Approximate values from a learned model for materials that may not exist (not calculations).

[ML-r2SCAN+U] orthorhombic SrCr₂O(PO₄)₂ (Pnma, No. 62), (011) slab: surface energy γ = 1.09 J/m²
[ML-r2SCAN+rVV10] triclinic AgRh(IO₃)₄ (P1̄, No. 2): estimated band gap = 1.83 eV
[ML-HSE06+SOC] junction between AlSb and Al₀.₈₇₅Ga₀.₁₂₅P on Al₀.₃₇₅Ga₀.₆₂₅P(001) (remark: this method failed a lab check): VBM of AlSb relative to Al₀.₈₇₅Ga₀.₁₂₅P = 1.80 eV
[ML-DFT (r2SCAN)] hexagonal Au₁₈ZnW₁₁Ge₆ (P6̄2m, No. 189), (0001) slab: r2SCAN-calculated chlorine adsorption energy ΔE_Cl = -0.63 eV
[ML-r2SCAN+rVV10] monoclinic RbBaCeICl₆ (C2/m, No. 12) (remark: without LO-TO splitting): highest-frequency Γ mode without LO–TO splitting = 280 1/cm
[ML-r2SCAN with HSE06 band edges] AuSn/diamond(100) interface (remark: this method failed a lab check): ΦBn = 4.53 eV
[ML-r2SCAN+D3] a-Ge₂₁Sb₂₀S₅₉ (at.%) (remark: a learned potential made the glass): estimated band gap excluding tail states = 1.97 eV
[ML-DFT (r2SCAN)] cubic Ba₄HfPt₂O₁₀ (P4̄3n, No. 218): conduction-band effective mass = 3.0 m0
[ML-DFT (r2SCAN)] RhPdZn2 (Fm-3m): Drude plasma energy ħΩ_p = 5.78 eV
[an ML model of a dielectric-dependent hybrid+SOC] junction between NaNbO₃ and K₀.₅Na₀.₅NbO₃ on PbSnO₃(001) (remark: this method failed a lab check): VBM of NaNbO₃ relative to K₀.₅Na₀.₅NbO₃ = 0.01 eV
[ML-r2SCAN+rVV10] As2Te2S (P21/c), temperature: 300: average lattice thermal conductivity κL at 300 K without isotope scattering (Boltzmann transport equation, r2SCAN) = 1.71 W/m·K
[ML-DFT (r2SCAN)] tetragonal BaHg₂Tl₂ (P4₂/mnm, No. 136): Drude plasma energy ħΩ_p = 3.30 eV
[ML-HSE06+SOC] junction between Al₀.₆₈₇₅Ga₀.₃₁₂₅P and AlP on GaAs(110) (remark: this method failed a lab check): CBM of AlP relative to Al₀.₆₈₇₅Ga₀.₃₁₂₅P = -0.15 eV
[ML-r2SCAN+rVV10] tetragonal PdSeO₂ (P4₂/mmc, No. 131): bulk modulus = 75 GPa
[ML-DFT (r2SCAN)] a-HfO₂ covered by BeLu (remark: a learned potential made the glass; this method failed a lab check): effective metal work function = 3.33 eV
[ML-r2SCAN+rVV10] GdIrTe (Pnma): ΔHf = -0.91 eV/atom
[ML-DFT (r2SCAN)] orthorhombic BaCuO₂Cl (Cmcm, No. 63): mh = 2.46 m0
[an ML model of a dielectric-dependent hybrid+SOC] junction between β-Al₀.₂₅Ga₁.₇₅O₃ and β-Al₁.₂₅In₀.₂₅Ga₀.₅O₃ on β-AlGaO₃(001) (remark: this method failed a lab check): VBM of β-Al₀.₂₅Ga₁.₇₅O₃ relative to β-Al₁.₂₅In₀.₂₅Ga₀.₅O₃ = 0.16 eV
[ML-r2SCAN+rVV10] P63/mmc ZrNi3(10-10) on Pnma GeS(100), fit 2 (remark: this method failed a lab check): work of interfacial separation = 2.27 J/m²
[ML-r2SCAN+rVV10] a-Si₅₄Sb₁₅Se₃₁ (at.%) (remark: a learned potential made the glass): E_form = -0.05 eV/atom
[ML-DFT (r2SCAN)] monoclinic BaBiAlO₄ (P2₁/m, No. 11), T/K = 300: isotopically pure κph = 1.46 W/m·K
[ML-DFT (r2SCAN)] trigonal HgGa₂Si₆Se₂ (P3̄m1, No. 164), (0001) slab: ionization energy = 5.33 eV
[ML-DFT (r2SCAN)] Y2CuTiS5 (Cmc21): conduction-band effective mass = 1.85 m0
[ML-DFT (r2SCAN)] monoclinic Hf₄Ag₂AsSb (Pm, No. 6): Drude plasma energy ħΩ_p = 2.93 eV